Estimated by a model fitted to DFT

estimated r2SCAN+rVV10 gives PdCoO2(0001) on an AlB2-type YSi2(10-11) substrate a W_sep of 4.4 J m-2.
estimated r2SCAN+rVV10 gives Cmcm ScGe(010) on F-43m LiAlGe(110) (remark: this method failed a lab check: work of separation) a W_sep of 1.53 J m-2.
estimated r2SCAN+rVV10 predicts that Pd(111) on an Y2Si2O7(110) substrate (remark: this method failed a lab check: work of separation) has a W_sep of 1.11 J m-2.
estimated r2SCAN+rVV10 gives Zr2Ni(211) on a Co2AlSi2(11-20) substrate a W_sep of 3.7 J m-2.